Output of a DFT surrogate (not first-principles results)

Calculations on Y3PBa2 in C2/c, #15 with ML-r²SCAN yield a maximum plasma energy ħω_p of 1.5 eV. With ML-r²SCAN, we obtain for Tb3LiSiS7 in P63 (at 300 K) a frequency at which the normalised accumulated lattice thermal conductivity reaches 90% of 94 cm⁻¹.